## Au(001) on LaInO3(100) (orthorhombic perovskite structure)
ML-r2SCAN+rVV10 with HSE06 band edges results
electron Schottky barrier: 2.03 eV

## amorphous Si16Hf10.7Zr6.7O66.7
ML-r2SCAN+rVV10 results
remark: a learned potential made the glass
Young modulus: 91 GPa

## ZnCd2I3Br3 (Pmn21)
ML-HSE06 results
predicted bandgap: 3.22 eV

## Rh12V3Mn15Ta2Ca8 (#47), (110) face
ML-r2SCAN results
work function φ: 3.33 eV

## I4/mmm Mn2Au(103) on P21/c Ag2SiS3(10-1)
ML-r2SCAN+rVV10 results
remark: this method failed a lab check
work of separation per unit area: 1.38 J/m²

## Ga14Zn19Te18S4 (#115)
ML-r2SCAN, from the Fermi surface results
mean plasma energy ħω_p: 1.55 eV

## BaSn(BO3)2 (R-3), (01-12) surface, from the bulk band edges
ML-r2SCAN results
IP: 7.47 eV

## Zr3Ni6Sb2Mo9O24 (P4/m)
ML-r2SCAN results
predicted bandgap: 0.06 eV

## ordered Hf0.5Zr0.5O2 (#88)
ML-r2SCAN results
remark: without LO-TO splitting
highest optical phonon frequency at Γ: 703 1/cm

## GaNi2Ti2Sb (#122)
ML-r2SCAN results
predicted bandgap: 0.62 eV

## V2Fe3Zn (P4/mmm)
ML-r2SCAN results
ωp: 3.19 eV

## Pt2Ru3Sn9Ho6Y6La9 (#6), La vacancy diffusion, path: the easiest
ML-r2SCAN on a learned potential's paths results
migration energy ΔEm: 1.16 eV

## amorphous GeSbTeSe (atomic ratio Ge:Sb:Te:Se = 20:19:25:36)
ML-r2SCAN results
remark: a learned potential made the glass
static dielectric constant ε0: 22.2

## amorphous Ba–Si–Zr–O–N (24.4 at.% Ba, 15 at.% Si, 3.4 at.% Zr, 49.2 at.% O and 8 at.% N)
ML-r2SCAN+rVV10 results
remark: a learned potential made the glass
density: 4.77 g cm⁻³

## NbBi2CaO6 (#1)
ML-HSE06 results
predicted bandgap: 1.33 eV

## zinc sulfate (#141), (100) face
ML-r2SCAN results
IP: 8.25 eV

## cadmium indium sulfide (#82)
ML-r2SCAN results
isotope-pure κph at T = 300 K, averaged over directions (BTE, r2SCAN): 5.6 W/m-K

## Pd5VScC3 (#25)
ML-PBEsol results
compression modulus: 199 GPa

## HfSn3O8 (Cmmm), (010) surface
ML-r2SCAN results
IP: 7.67 eV

## amorphous Si68Ba25Al7 oxide
ML-r2SCAN+rVV10 results
remark: a learned potential made the glass
density: 3.30 g cm⁻³

## Hg3Cu6As4S12 (#146), N_S center
ML-DD-RSH-CAM results
remark: further charges may be stable
charge-state transition level (0/−) referenced to the VBM: 0.54 eV

## monolayer MoS2–a-Si0.8Tm0.2O1.9 interface
ML-r2SCAN with hybrid band edges results
remark: a learned potential made the glass; this method failed a lab check; 4f levels left out
conduction band lineup (insulator measured from the semiconductor): 2.85 eV

## junction between GaAs and In0.75Al0.25As0.4375P0.5625, pseudomorphic on In0.8125Al0.1875P(001)
ML-HSE06 + spin-orbit coupling results
remark: this method failed a lab check
valence band lineup (first layer measured from the second layer): 0.42 eV

## junction between SrTiO3 and Ba0.5Pb0.5Hf0.25Ge0.75O3, pseudomorphic on SrSnO3(001)
an ML model of a dielectric-dependent hybrid + spin-orbit coupling results
remark: this method failed a lab check
conduction band lineup (second layer measured from the first layer): 0.07 eV

## PdCo2 (Cm)
ML-r2SCAN results
ωp: 6.11 eV

## FeC4 (#58), C vacancy diffusion, path: the easiest
ML-r2SCAN on a learned potential's paths results
migration energy ΔEm: 1.36 eV

## V6H16Br4Cu2N2 (P21/c)
ML-r2SCAN+rVV10 results
predicted bandgap: 1.06 eV

## BaSi on top of GaN(10-10)
ML-r2SCAN with HSE06 band edges results
remark: this method failed a lab check
electron Schottky barrier: 0.88 eV

## MoSrCa2O6 (#14)
ML-r2SCANh results
static dielectric constant κ: 27.7

## Sn(100)/SrO(001) interface
ML-r2SCAN+rVV10 with HSE06 band edges results
electron Schottky barrier: 2.02 eV

## ZrCu5 on GaP(110)
ML-r2SCAN results
interfacial energy: 0.52 J/m²

## Ba4ZnSe5 (R3m), Zn on Ba's site, in the growth that favours it most
ML-r2SCAN with HSE06 band edges results
remark: further charges may be stable
formation energy with the Fermi level at midgap: 1.16 eV